Machine-learning estimates for known or invented materials:

the ScSi/GaN (10-10) metal-semiconductor junction was studied in ML-r2SCAN with HSE06 band edges (remark: this method failed a lab check), where its electron barrier equals 0.92 eV. Within ML-r2SCAN with HSE06 band edges, the CaGe2/AlGaN2 (0001) metal-semiconductor junction (remark: this method failed a lab check) is found to have an electron barrier of 1.64 eV. the Hf2Au/Ge (111) metal-semiconductor junction was studied in ML-r2SCAN with HSE06 band edges (remark: this method failed a lab check), where its electron barrier equals 0.46 eV. the Pd2B/Si (100) metal-semiconductor junction, with segregated S was studied in ML-r2SCAN with HSE06 band edges (remark: this method failed a lab check), where its electron barrier equals 0.44 eV. the Pd3B/AlN (10-10) metal-semiconductor junction was studied in ML-r2SCAN with HSE06 band edges (remark: this method failed a lab check), where its electron barrier equals 2.82 eV. Within ML-r2SCAN with HSE06 band edges, the TaV2/Si (110) metal-semiconductor junction, with segregated H (remark: this method failed a lab check) is found to have an electron barrier of 0.42 eV. Within ML-r2SCAN with HSE06 band edges, the TaC/N-terminated diamond (110) metal-semiconductor junction (remark: this method failed a lab check) is found to have an electron barrier of 2.09 eV. Within ML-r2SCAN with HSE06 band edges, TiPt3 on GaAs(001) (remark: this method failed a lab check) is found to have an electron barrier of 0.65 eV. Within ML-r2SCAN with HSE06 band edges, NbGe2 on diamond(111) (remark: this method failed a lab check) is found to have an electron barrier of 4.06 eV. the LaTe/AlGaN2 (0001) metal-semiconductor junction was studied in ML-r2SCAN with HSE06 band edges (remark: this method failed a lab check), where its electron barrier equals 0.47 eV. the TiS/diamond (100) metal-semiconductor junction was studied in ML-r2SCAN with HSE06 band edges (remark: this method failed a lab check), where its electron barrier equals 3.86 eV. the ErZn12/β-Ga2O3 (001) metal-semiconductor junction was studied in ML-r2SCAN with HSE06 band edges (remark: this method failed a lab check; 4f levels left out), where its electron barrier equals 0.21 eV. Within ML-r2SCAN with HSE06 band edges, the PdSb2/Si (111) metal-semiconductor junction, with segregated Ga (remark: this method failed a lab check) is found to have an electron barrier of 0.73 eV. the Au3Zn/CdZnTe2 (110) metal-semiconductor junction was studied in ML-r2SCAN with HSE06 band edges (remark: this method failed a lab check), where its electron barrier equals 0.69 eV. the TiPt3/Si (111) metal-semiconductor junction was studied in ML-r2SCAN with HSE06 band edges (remark: this method failed a lab check), where its electron barrier equals 0.69 eV. Within ML-r2SCAN with HSE06 band edges, the ErPt3/c-BN (110) metal-semiconductor junction (remark: this method failed a lab check; 4f levels left out) is found to have an electron barrier of 2.65 eV. the PtAl2/ZnSe (001) metal-semiconductor junction was studied in ML-r2SCAN with HSE06 band edges (remark: this method failed a lab check), where its electron barrier equals 1.00 eV. the Hf3Ge2/β-Ga2O3 (100) metal-semiconductor junction was studied in ML-r2SCAN with HSE06 band edges (remark: this method failed a lab check), where its electron barrier equals 0.13 eV. Within ML-r2SCAN with HSE06 band edges, the PdCu/CdSe (10-10) metal-semiconductor junction (remark: this method failed a lab check) is found to have an electron barrier of 0.07 eV. Within ML-r2SCAN with HSE06 band edges, the Cu3Se2/Si (100) metal-semiconductor junction (remark: this method failed a lab check) is found to have an electron barrier of 0.46 eV. Within ML-r2SCAN with HSE06 band edges, ZrIr2 on GaAs(001) (remark: this method failed a lab check) is found to have an electron barrier of 0.45 eV. ErAu on AlGaN2(000-1) was studied in ML-r2SCAN with HSE06 band edges (remark: this method failed a lab check; 4f levels left out), where its electron barrier equals 1.55 eV. Within ML-r2SCAN with HSE06 band edges, the RuGa/Ge (100) metal-semiconductor junction (remark: this method failed a lab check) is found to have an electron barrier of 0.65 eV. the YPt3/CdSe (0001) metal-semiconductor junction was studied in ML-r2SCAN with HSE06 band edges (remark: this method failed a lab check), where its electron barrier equals -0.36 eV. Within ML-r2SCAN with HSE06 band edges, the VCo2Ga/ZnO (0001) metal-semiconductor junction (remark: this method failed a lab check) is found to have an electron barrier of -0.64 eV. the Zr6FeAl2/Si (111) metal-semiconductor junction, with segregated Au was studied in ML-r2SCAN with HSE06 band edges (remark: this method failed a lab check), where its electron barrier equals 0.33 eV. the AuAl2/InAlP2 (001) metal-semiconductor junction was studied in ML-r2SCAN with HSE06 band edges (remark: this method failed a lab check), where its electron barrier equals 1.18 eV. Within ML-r2SCAN with HSE06 band edges, the AgZn/Cd2SeTe (110) metal-semiconductor junction (remark: this method failed a lab check) is found to have an electron barrier of 0.00 eV. TiH2 on ZnS(001) was studied in ML-r2SCAN with HSE06 band edges (remark: this method failed a lab check), where its electron barrier equals 0.99 eV. ReB2 on Si(110), with segregated O was studied in ML-r2SCAN with HSE06 band edges (remark: this method failed a lab check), where its electron barrier equals 0.40 eV. the ZrIr3/InGaP2 (001) metal-semiconductor junction was studied in ML-r2SCAN with HSE06 band edges (remark: this method failed a lab check), where its electron barrier equals 0.70 eV. Within ML-r2SCAN with HSE06 band edges, GdSi on AlGaN2(000-1) (remark: this method failed a lab check; 4f levels left out) is found to have an electron barrier of 1.80 eV.